ML estimates:

Formula  Theory  Remark  Effective work function [eV]
a-Al2O3/crystalline CuHf interface  ML-DFT (r2SCAN)  a learned potential made the glass; this method failed a lab check  3.7
crystalline Mo3TiC4 on amorphous ZrO2  ML-DFT (r2SCAN)  a learned potential made the glass; this method failed a lab check  4.2
a-HfO2/Mg3Ir interface  ML-DFT (r2SCAN)  a learned potential made the glass; this method failed a lab check  3.3
a-HfO2/CrSi3 interface  ML-DFT (r2SCAN)  a learned potential made the glass; this method failed a lab check  3.8
crystalline TiW on amorphous Al2O3  ML-DFT (r2SCAN)  a learned potential made the glass; this method failed a lab check  4.1
largely disordered TiAu on amorphous HfO2 with 4.5 O/nm² between them  ML-DFT (r2SCAN)  a learned potential made the glass; this method failed a lab check  4.0
a-ZrO2/largely disordered Pb3Ru interface  ML-DFT (r2SCAN)  a learned potential made the glass; this method failed a lab check  4.1
a-HfO2/crystalline WAlN2 interface  ML-DFT (r2SCAN)  a learned potential made the glass; this method failed a lab check  4.0
a-ZrO2/crystalline Cu interface, interfacial oxygen 2 nm⁻²  ML-DFT (r2SCAN)  a learned potential made the glass; this method failed a lab check  4.8
a-ZrO2/NiCa interface  ML-DFT (r2SCAN)  a learned potential made the glass; this method failed a lab check  3.6
crystalline W3HfN4 on amorphous HfSiO4  ML-DFT (r2SCAN)  a learned potential made the glass; this method failed a lab check  4.8
a-HfO2/crystalline NbAlC2 interface, interfacial oxygen 7 nm⁻²  ML-DFT (r2SCAN)  a learned potential made the glass; this method failed a lab check  4.1
a-HfO2/OsAl interface  ML-DFT (r2SCAN)  a learned potential made the glass; this method failed a lab check  3.8
a-SiO2/Cr3Mo interface  ML-DFT (r2SCAN)  a learned potential made the glass; this method failed a lab check  4.0
a-HfSiO4/Ca3Ti interface  ML-DFT (r2SCAN)  a learned potential made the glass; this method failed a lab check  3.7
largely disordered LaRe on amorphous SiO2  ML-DFT (r2SCAN)  a learned potential made the glass; this method failed a lab check  2.9
a-ZrO2/largely disordered NiPb interface, interfacial oxygen 2 nm⁻²  ML-DFT (r2SCAN)  a learned potential made the glass; this method failed a lab check  4.4
a-Al2O3/Cd3Sn interface  ML-DFT (r2SCAN)  a learned potential made the glass; this method failed a lab check  4.0
La3Bi on amorphous Al2O3  ML-DFT (r2SCAN)  a learned potential made the glass; this method failed a lab check  3.4
a-HfO2/crystalline Hf3CdN4 interface  ML-DFT (r2SCAN)  a learned potential made the glass; this method failed a lab check  3.9
a-HfO2/crystalline Mo3LaN4 interface  ML-DFT (r2SCAN)  a learned potential made the glass; this method failed a lab check  3.6
a-HfSiO4/NbSb interface  ML-DFT (r2SCAN)  a learned potential made the glass; this method failed a lab check  4.7
a-SiO2/Hf3Sb interface  ML-DFT (r2SCAN)  a learned potential made the glass; this method failed a lab check  4.0
crystalline TaTi on amorphous HfO2 with 7 O/nm² between them  ML-DFT (r2SCAN)  a learned potential made the glass; this method failed a lab check  3.8
a-ZrO2/crystalline Nb3RuN4 interface  ML-DFT (r2SCAN)  a learned potential made the glass; this method failed a lab check  3.8
a-Al2O3/crystalline PtTa interface, interfacial oxygen 4.5 nm⁻²  ML-DFT (r2SCAN)  a learned potential made the glass; this method failed a lab check  4.8
crystalline HfTiC2 on amorphous HfO2 with 2 O/nm² between them  ML-DFT (r2SCAN)  a learned potential made the glass; this method failed a lab check  3.8
a-HfO2/Co3Au interface  ML-DFT (r2SCAN)  a learned potential made the glass; this method failed a lab check  4.5
a-HfSiO4/crystalline RuTi interface  ML-DFT (r2SCAN)  a learned potential made the glass; this method failed a lab check  4.2
a-HfO2/Lu3Tc interface  ML-DFT (r2SCAN)  a learned potential made the glass; this method failed a lab check  3.3
Sc3Fe on amorphous Al2O3  ML-DFT (r2SCAN)  a learned potential made the glass; this method failed a lab check  3.4
a-Al2O3/AgRe interface  ML-DFT (r2SCAN)  a learned potential made the glass; this method failed a lab check  4.0